Surrogate-model predictions

Crystal & Method & Remark & W_sep [J m-2] \\
\hline
P63/mmc Mg(0001) on Pnma LaInO3(100) & estimated r2SCAN+rVV10 & this method failed a lab check: work of separation & 1.67 \\
Cmcm SrSn (111)/R3̄m YOF (011̄2) & estimated r2SCAN+rVV10 & this method failed a lab check: work of separation & 0.6 \\